# Surrogate-model predictions for real and hypothetical materials

Task: estimate the ML-r2SCAN+rVV10 result for a-La₂O₃–HfO₂–Al₂O₃–BaO (29.3 mol% La₂O₃, 42.1 mol% HfO₂, 21.1 mol% Al₂O₃, 7.5 mol% BaO) (remark: a learned potential made the glass).
Answer: Young's modulus (Y) 99 GPa

Task: estimate the ML-DFT-r2SCAN result for Ga(MoO4)F [P-1] (at 300 K).
Answer: lattice thermal conductivity without isotope scattering 3.9 W/(m·K)

Q: What does ML-r2SCAN+rVV10, without spin-orbit coupling, over all directions give for SiAlAsO6 [P4222]?
A: The CBM effective mass is 0.50 m_0.

Q: What does ML-r2SCAN+U give for Li₅Fe₄Si₆O₂₀ [P1, no. 1]?
A: The B0 is 69 GPa.

Task: estimate the ML-r2SCAN+rVV10 result for Sr₃ZnNi₂Sn [P4/mmm, no. 123].
Answer: B0 40.7 GPa

Task: estimate the ML-r2SCAN+rVV10 with HSE06 band edges result for a film of P6₃/mmc Co(101̄0) on I4̄2m Cu₂HgGeS₄(001) (remark: this method failed a lab check).
Answer: n-type SBH 0.40 eV

Task: estimate the ML-DFT-r2SCAN result for Mg₃SnCl₈ [R3̄m, no. 166].
Answer: ion-clamped dielectric constant (r²SCAN) 3.14

Q: What does ML-DFT-r2SCAN give for the (221̄) surface of Zn₃Ta₂S₈ [C2/c, no. 15]?
A: The γ_surf is 0.31 J/m^2.

Task: estimate the ML model of a dielectric-dependent hybrid+SOC result for the Ca₀.₅Pb₀.₅SnO₃/KTa₀.₂₅Sb₀.₇₅O₃ heterojunction, pseudomorphic on PrScO₃(001) (remark: this method failed a lab check).
Answer: conduction-band edge of KTa₀.₂₅Sb₀.₇₅O₃ above that of Ca₀.₅Pb₀.₅SnO₃ -1.57 eV

Task: estimate the ML-r2SCAN with HSE06's shift result for amorphous Ga oxynitride with 39% N (remark: a learned potential made the glass; this method failed a lab check).
Answer: estimated Tauc gap 2.74 eV

Task: estimate the ML-r2SCAN+rVV10 result for Ge₈TeSe₆S [R32, no. 155].
Answer: B0 35.3 GPa

Q: What does ML-r2SCAN+rVV10 with HSE06 band edges give for Au(001) on AlF3(11−20) (rhombohedral trifluoride structure)?
A: The n-type SBH is 1.99 eV.